crystal & space group & theory & result \\
\hline
Ag2Cr2SiS6 & Cc & ML-r²SCAN & polaron binding energy E$_{pol}$ (electron) 46 meV \\
BeRuNb & Pmma & ML-r²SCAN & width of the photon-energy range with hyperbolic dispersion 0.000 eV \\